orthorhombic W₂C(010) on a wolframite NiWO₄(120) substrate
functional: ML-r2SCAN+rVV10 with HSE06 band edges
remark: this method failed a lab check
electron injection barrier: 0.8 eV

α-CdP₂(100)/tetragonal MgH₂(110) heterostructure
functional: ML-r2SCAN+rVV10 with HSE06 band edges
band offset VBM(CdP₂) − VBM(MgH₂): 2.3 eV

MnCo6Ga [P4/mmm]
functional: ML-r²SCAN
K_0: 177 GPa

YTaGa [P6₃mc, No. 186]
functional: ML-GGA-PBEsol
K_0: 101 GPa

amorphous Zr63H26N11 at 2.025 g/cm³
functional: ML-r2SCAN+rVV10
remark: a learned potential made the glass
Young's modulus E: 100 GPa

amorphous SiTiOxNy (Si:Ti = 62:38, O:N = 81:19)
functional: ML-r²SCAN
remark: a learned potential made the glass
energy of formation per atom: -2.5 eV atom⁻¹

ErFe₂Si₂(101) surface [I4/mmm, No. 139]
functional: ML-r²SCAN
vacuum work function: 3.3 eV

SiGa₂Te(100) surface [I4̄2d, No. 122]
functional: ML-r²SCAN
ionization energy: 4.8 eV

La4V2GePb2O17 [P21/c], (010) surface
functional: ML-r2SCAN+rVV10
ionization energy: 6.6 eV

Ba2Ti3O8 [P4bm]
functional: ML-r²SCAN
high-frequency dielectric constant: 4.1

ZrN on ZnO(10-10)
functional: ML-r2SCAN with HSE06 band edges
remark: this method failed a lab check
electron injection barrier: -0.2 eV

NdCd₂GaAg₄Sn₂Cl₁₆ [Pm, No. 6]
functional: ML-r2SCAN+rVV10
conduction-band effective mass: 1.2 m_e